Compound & Space group & System & Theory & Remark & Result \\
\hline
interface between a-Ge$_{0.7}$Ta$_{0.3}$O$_{2.15}$ and 4H-SiC & - & - & ML-r²SCAN with hybrid band edges & a learned potential made the glass; this method failed a lab check & electron barrier 0.58 eV \\
intermetallic PdPt$_3$ & P4/mmm, no. 123 & neutral V$_{Pt}$, at the Pt-rich extreme & ML-r2SCAN & - & formation energy 0.80 eV \\